At the ML-PBEsol level, tetragonal Nb3 Ru1 Tc4 Te2 (space group P4/mmm, #123) shows a bulk modulus of 155 GPa.

According to ML-r²SCAN+rVV10, trigonal Cl6 Cs1 Sr1 Y1 (space group P312, #149) has an electron effective mass of 4.1 m_e.

According to ML-r²SCAN+rVV10, amorphous Ba0.47Nb0.27Ge0.14Ta0.12O1.73 (remark: a learned potential made the glass) has an energy of formation from the elements of -2.99 eV per atom.

At the ML-r²SCAN+rVV10 level, bilayer LiAlP2S6 (remark: this method failed a lab check) shows an ideal work of separation of 0.230 J/m^2.

At the ML-r²SCAN+rVV10 level, Mg4BAsSe4 (space group P4/mmm) shows a Drude plasma energy ħΩ_p of 2.13 eV.

At the ML-HSE06 level, monoclinic B4 O13 Sc2 W1 Zn1 (space group P21/c, #14) shows an ε∞ of 3.79.

At the ML-HSE06 level, rhombohedral I1 O6 Sr2 Tl1 (0001) (space group R3, #146) (from the bulk band edges) shows an E_vac − E_VBM of 5.26 eV.

At the ML-r²SCAN with HSE06's shift level, amorphous Te0.26Se0.74 (remark: a learned potential made the glass; this method failed a lab check) shows an estimated Tauc band gap of 0.99 eV.